Estimates for ideal, clean interfaces

{"compound": "cubic TaIr₃ (111) grown on hexagonal Ti₂GaC (0001)", "method": "ML-estimated r2SCAN+rVV10", "work of separation per unit area [J/m²]": 5.62}
{"compound": "face-centered cubic Rh (100) grown on cubic NaBr (110)", "method": "ML-estimated r2SCAN+rVV10", "remark": "this method failed a lab check: work of separation", "work of separation per unit area [J/m²]": 0.77}
{"compound": "cubic ZnSe (110) grown on tetragonal ZnF₂ (110)", "method": "ML-estimated r2SCAN+rVV10", "work of separation per unit area [J/m²]": 0.32}
{"compound": "trigonal Ni₂In₃ (101̄0) grown on orthorhombic AlInN₂ (110) [wurtzite (10-10)]", "method": "ML-estimated r2SCAN+rVV10", "remark": "this method failed a lab check: work of separation", "work of separation per unit area [J/m²]": 1.94}
{"compound": "cubic CuCl (110) grown on cubic CdSe (110)", "method": "ML-estimated r2SCAN+rVV10", "work of separation per unit area [J/m²]": 0.32}
{"compound": "monoclinic TaTe₂ (201̄) grown on FeB-type ZrGe (001)", "method": "ML-estimated r2SCAN+rVV10", "work of separation per unit area [J/m²]": 0.9}
{"compound": "cubic IrP₃ (100) grown on tetragonal SnF₄ (001)", "method": "ML-estimated r2SCAN+rVV10", "work of separation per unit area [J/m²]": 0.28}
{"compound": "cubic Sc₃InN (100) grown on cubic YNiBi (100)", "method": "ML-estimated r2SCAN+rVV10", "remark": "this method failed a lab check: work of separation", "work of separation per unit area [J/m²]": 2.53}
{"compound": "hexagonal Ta₃AlC₂ (0001) grown on hexagonal Tm (0001)", "method": "ML-estimated r2SCAN+rVV10", "work of separation per unit area [J/m²]": 3.82}
{"compound": "D03-ordered Fe₃Al (110) grown on monoclinic Al₂O₃ (100)", "method": "ML-estimated r2SCAN+rVV10", "remark": "this method failed a lab check: work of separation", "work of separation per unit area [J/m²]": 1.03}
{"compound": "Li (110) coating on B-ended HfB₂ (0001)", "method": "ML-estimated r2SCAN+rVV10", "remark": "this method has passed no lab check, and failed one on pairs that react", "interface separation energy [J/m²]": 4.31}
{"compound": "orthorhombic Ba₂In₂O₅ (100) grown on tetragonal GeO₂ (110)", "method": "ML-estimated r2SCAN+rVV10", "work of separation per unit area [J/m²]": 2.14}
{"compound": "monoclinic TaSb₂ (001) grown on GaSe (0001) [P6₃/mmc]", "method": "ML-estimated r2SCAN+rVV10", "remark": "this method failed a lab check: work of separation", "work of separation per unit area [J/m²]": 0.74}
{"compound": "tetragonal Ba₂Nb₅O₉ (001) grown on defect chalcopyrite ZnAl₂Te₄ (100)", "method": "ML-estimated r2SCAN+rVV10", "remark": "this method failed a lab check: work of separation", "work of separation per unit area [J/m²]": 0.72}
{"compound": "tetragonal BaNb₇O₉ (001) grown on cubic PbSe (110)", "method": "ML-estimated r2SCAN+rVV10", "remark": "this method failed a lab check: work of separation", "work of separation per unit area [J/m²]": 0.82}
{"compound": "orthorhombic ZrPtGe (001) grown on tetragonal K₂HgO₂ (110)", "method": "ML-estimated r2SCAN+rVV10", "remark": "this method failed a lab check: work of separation", "work of separation per unit area [J/m²]": 1.43}
{"compound": "monoclinic Nb₂Se (100) grown on Nowotny–Juza LiZnN (110)", "method": "ML-estimated r2SCAN+rVV10", "remark": "this method failed a lab check: work of separation", "work of separation per unit area [J/m²]": 1.91}
{"compound": "cubic Nb₃Ge (110) grown on face-centered cubic Pd (111)", "method": "ML-estimated r2SCAN+rVV10", "work of separation per unit area [J/m²]": 5.14}
{"compound": "Pnma SrRuO3(010) on F-43m GaP(100)", "method": "ML-estimated r2SCAN+rVV10", "remark": "this method failed a lab check: work of separation", "work of separation per unit area [J/m²]": 2.04}
{"compound": "tetragonal Nb₄O₅ (100) grown on cubic GaAs (110)", "method": "ML-estimated r2SCAN+rVV10", "remark": "this method failed a lab check: work of separation", "work of separation per unit area [J/m²]": 2.03}
{"compound": "hexagonal YB₂ (101̄0) grown on hexagonal ZrNi₃ (0001)", "method": "ML-estimated r2SCAN+rVV10", "work of separation per unit area [J/m²]": 4.58}
{"compound": "TaN (112̄0) [P6̄2m] grown on cubic LiZn (110)", "method": "ML-estimated r2SCAN+rVV10", "work of separation per unit area [J/m²]": 2.32}
{"compound": "orthorhombic Cu₃Sn (100) grown on Cu3Au-type NbIr₃ (111)", "method": "ML-estimated r2SCAN+rVV10", "work of separation per unit area [J/m²]": 4.07}
{"compound": "hexagonal Cd (101̄0) grown on cubic ZrMo₂ (110)", "method": "ML-estimated r2SCAN+rVV10", "work of separation per unit area [J/m²]": 2.82}
{"compound": "Cmcm YGe3(001) on Fm-3m Co2MnGa(100)", "method": "ML-estimated r2SCAN+rVV10", "work of separation per unit area [J/m²]": 3.33}
{"compound": "hexagonal Mg (0001) grown on rhombohedral SbI₃ (011̄2)", "method": "ML-estimated r2SCAN+rVV10", "remark": "this method failed a lab check: work of separation", "work of separation per unit area [J/m²]": 1.09}
{"compound": "P4/nmm AcOCl(001) on Pnma SrH2(011)", "method": "ML-estimated r2SCAN+rVV10", "work of separation per unit area [J/m²]": 0.37}
{"compound": "I4/mcm Co2B(211) on Fd-3m ZnAl2S4(100)", "method": "ML-estimated r2SCAN+rVV10", "remark": "this method failed a lab check: work of separation", "work of separation per unit area [J/m²]": 1.66}
{"compound": "I4/mmm SrO2(001) on Pnma LaBO3(101)", "method": "ML-estimated r2SCAN+rVV10", "work of separation per unit area [J/m²]": 0.62}
{"compound": "hexagonal NdGa₂ (101̄1) grown on cubic C (110)", "method": "ML-estimated r2SCAN+rVV10", "remark": "this method failed a lab check: work of separation", "work of separation per unit area [J/m²]": 3.28}
{"compound": "body-centered cubic W (110) grown on rhombohedral CaPtF₆ (123̄2)", "method": "ML-estimated r2SCAN+rVV10", "remark": "this method failed a lab check: work of separation", "work of separation per unit area [J/m²]": 3.17}
{"compound": "orthorhombic CuSe₂ (010) grown on orthorhombic Ag₂BaSnSe₄ (001)", "method": "ML-estimated r2SCAN+rVV10", "remark": "this method failed a lab check: work of separation", "work of separation per unit area [J/m²]": 0.29}